Values estimated by a neural network for possibly hypothetical materials.

Calculations on monoclinic Ca2InTaO6 [P21/c] with ML-r2SCAN meta-GGA (remark: without LO-TO splitting) yield a highest phonon wavenumber at q = 0 (without LO–TO splitting) of 794 cm-1. With ML-r2SCAN meta-GGA, we obtain for InTa7O19 [P-6c2] (remark: without LO-TO splitting) a highest phonon wavenumber at q = 0 (without LO–TO splitting) of 976 cm-1. With ML-r2SCAN meta-GGA, we obtain for sillenite Bi12GeO20 (remark: without LO-TO splitting) a highest phonon wavenumber at q = 0 (without LO–TO splitting) of 709 cm-1. Calculations on monoclinic ZnGd2Si3O10 [P21/m] with ML-r2SCAN meta-GGA (remark: without LO-TO splitting) yield a highest phonon wavenumber at q = 0 (without LO–TO splitting) of 1085 cm-1. Calculations on monoclinic Cs4NiPdSbP3 [P21/m] with ML-r2SCAN+rVV10 (remark: without LO-TO splitting) yield a highest phonon wavenumber at q = 0 (without LO–TO splitting) of 437 cm-1. Calculations on Rb3KCe2Se6 [C2/m] with ML-r2SCAN+rVV10 (remark: without LO-TO splitting) yield a highest phonon wavenumber at q = 0 (without LO–TO splitting) of 196 cm-1. With ML-r2SCAN+rVV10, we obtain for monoclinic CsPbAsS4 [P21] (remark: without LO-TO splitting) a highest phonon wavenumber at q = 0 (without LO–TO splitting) of 426 cm-1. With ML-r2SCAN+U, we obtain for orthorhombic RbCoPdO4 [Imma] (remark: without LO-TO splitting) a highest phonon wavenumber at q = 0 (without LO–TO splitting) of 651 cm-1. Calculations on triclinic Na2Sr2Cr3P4O19 [P-1] with ML-r2SCAN+U (remark: without LO-TO splitting) yield a highest phonon wavenumber at q = 0 (without LO–TO splitting) of 1170 cm-1. Calculations on cubic Zr3N4 [Fd-3m] with ML-r2SCAN meta-GGA (remark: without LO-TO splitting) yield a highest phonon wavenumber at q = 0 (without LO–TO splitting) of 751 cm-1. With ML-r2SCAN+rVV10, we obtain for cubic Hg3Se2Cl2 [I213] (remark: without LO-TO splitting) a highest phonon wavenumber at q = 0 (without LO–TO splitting) of 230 cm-1. With ML-r2SCAN meta-GGA, we obtain for trigonal NaLiGd2MgTe2Se3 [P3m1] (remark: without LO-TO splitting) a highest phonon wavenumber at q = 0 (without LO–TO splitting) of 332 cm-1.